Values estimated by a neural network for known or invented materials (not calculations)

When Re$_3$Tc$_3$Se$_8$S$_8$ (space group P4/mmm) is calculated with ML-r²SCAN, the E$_f$ is -0.58 eV atom⁻¹.
When CsOs$_4$Ge$_3$ (space group P4/mmm) is calculated with ML-r2SCAN+rVV10, the E$_f$ is 0.14 eV atom⁻¹.
We ran ML-r²SCAN on Ca$_3$Si$_8$P$_{14}$ (space group P2$_1$/c) and found that its E$_f$ is -0.48 eV atom⁻¹.
When Sc8As4Se3 (space group C2/m) is calculated with ML-r²SCAN, the E$_f$ is -1.58 eV atom⁻¹.
When BaLa$_2$Hg (space group Cccm) is calculated with ML-r²SCAN, the E$_f$ is -0.26 eV atom⁻¹.
When RuHfBa2O6 (space group Fm-3m) is calculated with ML-r²SCAN, the E$_f$ is -2.85 eV atom⁻¹.
When Ti$_4$NbPt$_5$ (space group P4/mmm) is calculated with ML-r²SCAN, the E$_f$ is -0.91 eV atom⁻¹.
When Al$_4$Mo$_5$ReN$_{12}$ (space group Amm2) is calculated with ML-r²SCAN, the E$_f$ is -0.89 eV atom⁻¹.
When Sc$_{11}$Mg$_9$Ni$_4$ (space group Cmmm) is calculated with ML-r2SCAN+rVV10, the E$_f$ is -0.17 eV atom⁻¹.
When LuAl$_2$BC (space group Cmcm) is calculated with ML-r²SCAN, the E$_f$ is -0.42 eV atom⁻¹.
When zinc-blende SnSi is calculated with ML-r2SCANh, the E$_f$ is 0.16 eV atom⁻¹.
We ran ML-r2SCAN+rVV10 on CaHCl$_2$ (space group C2/m) and found that its E$_f$ is -1.98 eV atom⁻¹.
When TiV$_2$Ga$_4$ (space group I4/mmm) is calculated with ML-r²SCAN, the E$_f$ is -0.38 eV atom⁻¹.
When CsRaAsSe$_4$ (space group P2$_1$/m) is calculated with ML-r2SCAN+rVV10, the E$_f$ is -1.16 eV atom⁻¹.
When BiRuIrTeSeS (space group P2$_1$) is calculated with ML-HSE06, the E$_f$ is -0.47 eV atom⁻¹.
We ran ML-r2SCAN+rVV10 on Rb2Ru3Ni6Ga6Sn5 (space group P4/nmm) and found that its E$_f$ is -0.30 eV atom⁻¹.
When Ni3SnC (space group Pm-3m) is calculated with ML-PBEsol, the E$_f$ is -0.03 eV atom⁻¹.
When La2In5Ga (space group Amm2) is calculated with ML-r²SCAN, the E$_f$ is -0.55 eV atom⁻¹.
When Cs$_3$Cd$_2$VSe$_6$ (space group C2/c) is calculated with ML-r²SCAN, the E$_f$ is -1.07 eV atom⁻¹.
We ran ML-r2SCAN+rVV10 on C$_{13}$H$_{17}$NO$_3$SSe$_2$ (space group P$\bar{1}$) and found that its E$_f$ is -0.18 eV atom⁻¹.
We ran ML-r²SCAN on InFe$_{16}$Ru (space group I$\bar{4}$2m) and found that its E$_f$ is 0.06 eV atom⁻¹.
When RuSb$_{32}$O$_{47}$ (space group P1) is calculated with ML-r2SCAN+U, the E$_f$ is -1.37 eV atom⁻¹.
We ran ML-r²SCAN on MoPt$_3$Cu$_2$ (space group Fddd) and found that its E$_f$ is -0.22 eV atom⁻¹.
When BiHf$_7$Zr$_8$O$_{32}$ (space group P$\bar{4}$2m) is calculated with ML-r²SCAN, the E$_f$ is -3.58 eV atom⁻¹.